| Formula | Space group | System | Theory | Remark | Result |
|---|---|---|---|---|---|
| Hf0.57Ge0.43O1.825N0.117 glass | - | - | ML-r2SCAN+rVV10 | a learned potential made the glass | mass per unit volume 7.26 g/cm³ |
| La2Ni4AuGe3 | P4mm | (001) surface | ML-RPBE | - | ΔE_ads(CO) at the RPBE level -0.98 eV |
| Sc3Bi/a-HfO2 gate stack | - | - | ML-DFT-r2SCAN | a learned potential made the glass; this method failed a lab check | Φm,eff 3.27 eV |
| Ta17Ti2W10 | P42/nmc, tetragonal | - | ML-DFT-r2SCAN | - | average linear thermal expansion coefficient at 300 K 5.7 ×10⁻⁶ K⁻¹ |